Estimated by a model fitted to DFT

{"compound": "hexagonal MoS2(0001)/cubic CeO2(111) interface", "method": "ML-predicted r2SCAN+rVV10", "ideal work of separation (W_sep) [J/m2]": 0.42}
{"compound": "Rh(111)/BN(110) (zinc blende structure)", "method": "ML-predicted r2SCAN+rVV10", "remark": "this method failed its lab check", "separation work [J/m2]": 2.09}
{"compound": "tetragonal Mo5Si3(110)/cubic MnS(100) interface", "method": "ML-predicted r2SCAN+rVV10", "remark": "this method failed a lab check: work of separation", "ideal work of separation (W_sep) [J/m2]": 1.7}
{"compound": "cubic RbCl(110)/orthorhombic Sb2Se3(100) interface", "method": "ML-predicted r2SCAN+rVV10", "ideal work of separation (W_sep) [J/m2]": 0.19}
{"compound": "rhombohedral Ni3C(10-14)/cubic YNiBi(110) interface", "method": "ML-predicted r2SCAN+rVV10", "remark": "this method failed a lab check: work of separation", "ideal work of separation (W_sep) [J/m2]": 2.93}
{"compound": "cubic HfMo2(111)/tetragonal NbTe4(111) interface", "method": "ML-predicted r2SCAN+rVV10", "ideal work of separation (W_sep) [J/m2]": 3.17}
{"compound": "Pnma PdSi(101) on P4/mbm YB4(100)", "method": "ML-predicted r2SCAN+rVV10", "ideal work of separation (W_sep) [J/m2]": 2.49}
{"compound": "trigonal La2O3(0001)/trigonal Pr2O2Se(0001) interface", "method": "ML-predicted r2SCAN+rVV10", "ideal work of separation (W_sep) [J/m2]": 2.26}